Estimated by a model fitted to DFT

platinum(110)/LaRh<sub>2</sub>(111) interface by ML-estimated r2SCAN+rVV10 => ideal work of separation 3.89 J m⁻²